Machine-learning estimates (not simulated directly).

| formula | space group | system | method | remark | result |
|---|---|---|---|---|---|
| TaON (tantalum oxynitride) | P21/c | hydrogen interstitial (H(i)) | an ML model of the study of a defect (r2SCAN, against HSE06's band edges) | further charges may be stable | defect's formation energy in mid-gap, under the growth that favours it 0.73 eV |
| LiCaP | Pnma | missing calcium atom (v(Ca)), at the chemical potential limit most favorable to the defect | ML-r2SCAN+rVV10 with HSE06 band edges | further charges may be stable | formation energy with Fermi level in mid gap 1.66 eV |
| TiS2 | P-3m1 | O on S's site, in the growth that favours it most | ML-r2SCAN+rVV10 with HSE06 band edges | further charges may be stable | formation energy with Fermi level in mid gap 0.55 eV |
| AgCuHgGeS4 | I-4 | zinc on the germanium site (Zn(Ge)), at the chemical potential limit most favorable to the defect | ML-r2SCAN with HSE06 band edges | further charges may be stable | formation energy with Fermi level in mid gap 1.67 eV |
| ErBiO3 | R3c | C on O's site, in the growth that favours it most | ML-r2SCAN with HSE06 band edges | further charges may be stable | formation energy with Fermi level in mid gap 5.52 eV |
| MgCdTe2 | Cm | interstitial Na, in the growth that favours it most | ML-r2SCAN+rVV10 with HSE06 band edges | further charges may be stable | formation energy with Fermi level in mid gap 0.37 eV |
| ordered InAs0.125P0.875 | F-43m | chlorine interstitial (Cl(i)) | an ML model of the study of a defect (r2SCAN+rVV10, against HSE06's band edges) | further charges may be stable | defect's formation energy in mid-gap, under the growth that favours it 2.60 eV |
| PbSe (lead selenide) | Fm-3m | oxygen on the selenium site (O(Se)), at the chemical potential limit most favorable to the defect | ML-r2SCAN+rVV10 with HSE06 band edges | further charges may be stable | formation energy with Fermi level in mid gap 0.91 eV |